Approximate values from a learned model for known or invented materials (not simulated directly):

| compound | symmetry | functional | bulk modulus B0 [GPa] |
|---|---|---|---|
| Ag₅Sr₂ | Ibam | ML-r²SCAN | 48 |
| GaV4Mg8Zn3 | Pm-3m | ML-GGA-PBEsol | 74 |
| Co₆GaGe | Fm3̄m | ML-r²SCAN | 183 |
| Ge₂Sc₆Se₃Si | C2/m | ML-r²SCAN | 79 |
| AsScSi | P3m1 | ML-r²SCAN | 88 |
| Mg4Rh | I4/m | ML-r²SCAN | 59 |
| ZrIn4Bi4SbPd | P-4m2 | ML-r2SCAN+rVV10 | 56 |
| Al₁₉Cr₇Ga₇Sr | R3m | ML-r²SCAN | 89 |
| Mg₂SnTe₄ | I4̄ | ML-r2SCAN+rVV10 | 28 |
| Mg4PtAg3 | P4/mmm | ML-r²SCAN | 81 |
| AgCuIn₆Li₂Te₈ | Pna2₁ | ML-r²SCAN | 35 |
| Heusler AlCo₂Ta | - | ML-r2SCAN+rVV10 | 218 |